Machine-learning estimates.

When Al-site vanadium in In₂AlAs₃ (Cmc2₁, no. 36) is calculated with ML-r²SCAN+rVV10 with HSE06 band edges (remark: further charges may be stable), the acceptor ionization energy (0/-) is 1.3 eV. We ran ML-DFT-r2SCAN on amorphous Y67Hf17Ni16 (remark: a learned potential made the glass; the modulus is about 15% above a fully relaxed glass's) and found that its Young's modulus is 44 GPa.